Values estimated by a neural network for materials that may not exist

Cu(111) coating on La2O3(0001) (A-type sesquioxide structure); ML-r2SCAN+rVV10 with HSE06 band edges; barrier height Φ_Bn: 2.28 eV
Fe(110) coating on Bi2O3(010) (bismite structure); ML-r2SCAN+rVV10 with HSE06 band edges; barrier height Φ_Bn: 1.07 eV
Sc(0001) coating on GaN(11−20) (wurtzite structure); ML-r2SCAN+rVV10 with HSE06 band edges; barrier height Φ_Bn: 0.83 eV
Ta(110) coating on Bi2O3(−101) (bismite structure); ML-r2SCAN+rVV10 with HSE06 band edges; barrier height Φ_Bn: 1.17 eV
Ag(001) coating on LaOBr(001) (matlockite structure); ML-r2SCAN+rVV10 with HSE06 band edges; barrier height Φ_Bn: 1.18 eV
Ti(0001) coating on Sb2O3(100) (valentinite structure); ML-r2SCAN+rVV10 with HSE06 band edges; barrier height Φ_Bn: 1.02 eV
Tl(0001) coating on BaO(110) (rock salt structure); ML-r2SCAN+rVV10 with HSE06 band edges; barrier height Φ_Bn: 0.67 eV
Ga(010) coating on Si2N2O(010) (sinoite structure); ML-r2SCAN+rVV10 with HSE06 band edges; barrier height Φ_Bn: 4.04 eV
Ni(111) on CdF2(110) (fluorite structure); ML-r2SCAN+rVV10 with HSE06 band edges; barrier height Φ_Bn: 0.74 eV
W(110) on C(111) (diamond structure); ML-r2SCAN+rVV10 with HSE06 band edges; barrier height Φ_Bn: 4.05 eV
Hf(0001) coating on YF3(111) (β-YF3 structure); ML-r2SCAN+rVV10 with HSE06 band edges; barrier height Φ_Bn: 3.12 eV
Os(0001) coating on YVO4(110) (zircon structure); ML-r2SCAN+rVV10 with HSE06 band edges; barrier height Φ_Bn: 0.58 eV
Co(0001) coating on NaTaO3(010) (orthorhombic perovskite structure); ML-r2SCAN+rVV10 with HSE06 band edges; barrier height Φ_Bn: 0.40 eV
Cu3Au(111) coating on BaF2(111) (fluorite structure); ML-r2SCAN+rVV10 with HSE06 band edges; barrier height Φ_Bn: 3.69 eV
Ba(110) on YF3(001) (β-YF3 structure); ML-r2SCAN+rVV10 with HSE06 band edges; barrier height Φ_Bn: 2.21 eV
W(110) coating on AlF3(11−20) (rhombohedral trifluoride structure); ML-r2SCAN+rVV10 with HSE06 band edges; barrier height Φ_Bn: 3.05 eV
NiAl(110) on MgWO4(010) (wolframite structure); ML-r2SCAN+rVV10 with HSE06 band edges; barrier height Φ_Bn: 0.63 eV
CuPd(110) on Al2O3(0001) (corundum structure); ML-r2SCAN+rVV10 with HSE06 band edges; barrier height Φ_Bn: 5.46 eV
K(110) coating on ZrO2(110) (polar orthorhombic hafnia structure); ML-r2SCAN+rVV10 with HSE06 band edges; barrier height Φ_Bn: 1.02 eV
Cu(001) on Ca-ended CaTiO3(010) (orthorhombic perovskite structure); ML-r2SCAN+rVV10 with HSE06 band edges; barrier height Φ_Bn: 0.96 eV
Be(0001) on CaO(110) (rock salt structure); ML-r2SCAN+rVV10 with HSE06 band edges; barrier height Φ_Bn: 1.78 eV
CoAl(110) coating on TiO2(101) (anatase structure); ML-r2SCAN+rVV10 with HSE06 band edges; barrier height Φ_Bn: 0.14 eV
Ta(110) coating on La-terminated La2SiO5(010) (X1 oxyorthosilicate structure); ML-r2SCAN+rVV10 with HSE06 band edges; barrier height Φ_Bn: 1.79 eV
Na(110) coating on GeO2(100) (rutile structure); ML-r2SCAN+rVV10 with HSE06 band edges; barrier height Φ_Bn: -0.34 eV